Surrogate-model predictions

1. monoclinic HfO2, Cr(i)-Sc(Hf) associate: ML-predicted HSE06 (remark: shallow levels aren't counted) trap level E_t − E_v (2+/+) 2.43 eV
2. tetragonal ZrO2 (P42/nmc), migration of the Pt interstitial, q = +2: estimated r2SCAN migration barrier 2.32 eV
3. α-Al2O3 (R-3c), Mn(Al)-C(Al) associate: ML-HSE06 E_b (> 0 is attractive) for (C(Al)–Mn(Al))^+ from C(Al)^+ + Mn(Al)^0 0.85 eV
4. 4H-SiC, S(C)-S(C) associate: surrogate HSE06 (remark: shallow levels aren't counted) trap level E_t − E_v (2+/+) 2.72 eV
5. diamond cubic Si (Fd-3m), Bi(Si)-Ag(Si) associate: ML-estimated HSE06 (remark: shallow levels aren't counted) trap depth E_c − E_t (0/-) 0.4 eV
6. c-In2O3, Sr(In)-P(O) associate: ML-HSE06 E_b (> 0 is attractive) for (P(O)–Sr(In))^2+ from P(O)^3+ + Sr(In)^- 1.64 eV